{"formula": "orthorhombic SrHfO3(010)/tetragonal Ga2Te5(121) heterojunction", "xc": "ML-r2SCAN+rVV10 with HSE06 band edges", "ΔE_c (SrHfO3 relative to Ga2Te5) [eV]": 2.20}
{"formula": "intermetallic Pd6PtCu2", "sg": "No. 12", "xc": "ML-r²SCAN", "net magnetization [T]": 0.128}
{"formula": "Zr8Bi6TeAs9", "sg": "Iba2", "xc": "ML-r²SCAN", "phonon contribution to the Helmholtz free energy (T = 100 K) [meV per atom]": 20.2}
{"formula": "calcium copper arsenide (CaCuAs2)", "sg": "No. 129", "xc": "ML-r²SCAN", "minimum unscreened ħω_p over polarizations [eV]": 1.86}
{"formula": "K2HgO2", "sg": "I4/mmm", "xc": "ML-r²SCAN", "polaron-renormalized hole effective mass [m_0]": 10.7}
{"formula": "intermetallic Ir2Sn", "sg": "No. 62", "xc": "ML-r²SCAN", "DOS spin polarization at E_F [%]": -1}
{"formula": "chalcopyrite In0.5Ga0.5Sb(101) surface", "xc": "ML-r2SCAN+rVV10", "predicted surface gap [eV]": 0.29}
{"formula": "Cu3AsSe4", "sg": "No. 121", "case": "neutral vacant selenium site", "xc": "ML-r2SCAN+rVV10", "vacancy-induced Δμ_tot [μ_B]": 0.001}